A fitted model's guesses for materials that may not exist:

With ML-r2SCAN+rVV10 with HSE06 band edges, we obtain for Cmcm BaZnOS(010) on Pnma Sr3GeO(010) a conduction offset (film less substrate) of -0.40 eV.